Estimates, from a fitted model

Table. ML-estimated volume per atom [Å³].
tetragonal OSiZr (P4/nmm) 13.58
TbVF6 (P-1) 15.12
SrSb0.18As0.82F5 15.13
Gd2ZnSi4O12 12.32
triclinic V3LaSr2O11 (P-1) 14.43
Ta2CAu 14.37
Lu0.1Er1.9InRu 22.4
Rb2Ta2P2S11 25.6
LaCdNi4 15.37
Cu3Ti4S8 17.13
HfS3O10 12.91
BaNaKSi4O11 14.59
Al0.96As0.04CaCCl4O 26.1
InGdLi2I4Cl4 31.3
Sr2SnO2Cu2S2 17.38
Mn3Ba2S6O18 13.94
Ge0.13Sn0.87Sb4Te7 31.9
K3Nb5Te4Cu8O24 14.33
Rb0.4Gd2Li3.6Se5 23.1
Cu2Nb2CaO8 11.92
Li3BSb2 19.93
KAlH9P2N (P21/c) 13.16
RuBi6Sb2 29.4
hexagonal Pr4Se3NCl3 (P63mc) 24.7
Hg6PrTe3Cl3 28.8
Hg2Gd 23.7
CdBaGeTe4 35.2
Co4H6S4O15 10.60
C3ClH3NaO3P3 14.68
Ni2Nb 13.07
CdTlF4 15.19
Zn3Si2As4 21.1